Ti3Sr on amorphous HfSiO4 by ML-r2SCAN (remark: a learned potential made the glass; this method failed a lab check) → effective work function 3.61 eV
Ge/SiGe (Ge fraction 0.125) heterojunction grown on GaAs(001) by ML-HSE06 + SOC (remark: this method failed a lab check) → hole barrier from the first layer into the second 0.54 eV
P-6m2 MoP(10-10) on Fm-3m Li2Se(111) by ML-r2SCAN+rVV10 with HSE06 band edges (remark: this method failed a lab check) → electron barrier 3.24 eV
Mg contact to Ga₂AsSb(110) by ML-r2SCAN → interface energy -0.14 J/m²
CsHgCu₂Te₄ (I4mm), (100) facet by ML-r2SCAN+rVV10 → surface energy 0.34 J/m²
Ca₅Y₂ (I4/mmm), (105) facet by ML-r2SCAN → work function 2.99 eV
V2MnIr (F-43m), neutral Ir vacancy, Ir-rich by ML-r2SCAN → formation energy 3.64 eV
GaAs0.0625Sb0.9375/In0.9375Al0.0625As0.1875P0.8125 on InP(001) by ML-HSE06 + SOC (remark: this method failed a lab check) → electron barrier from the first layer into the second -0.51 eV
film of CaI₂(0001) on YCuO₂(101̄0) by ML-r2SCAN+rVV10 with HSE06 band edges → valence offset (film less substrate) -1.27 eV
Al₀.₅₂Ca₀.₂₆B₀.₂₂O₁.₃₇ glass by ML-r2SCAN (remark: a learned potential made the glass) → static dielectric constant 8.3
bismuth monoselenide (P3̄m1), (0001) facet by ML-r2SCAN+D4 → surface energy 0.11 J/m²
SnTeSe (R3) by ML-r2SCAN+U+rVV10 → bulk modulus 16.3 GPa
Rb₂SiSb₂ (Ibam), (010) facet, from the bulk band edges by ML-r2SCAN → ionization potential 2.68 eV
Y₅Pd₂Sc₃ (Pmna) by ML-r2SCAN → resistivity at 300 K 215 μΩ cm
Ca₇TaSiN₄ (R3̄m) by ML-r2SCAN, quasi-harmonic to first order → mean linear thermal expansion at 300 K by r2SCAN 11.9 10⁻⁶/K
Zr₃Si₂ contact to 4H-SiC(0001) by ML-r2SCAN with HSE06 band edges (remark: this method failed a lab check) → electron barrier 0.97 eV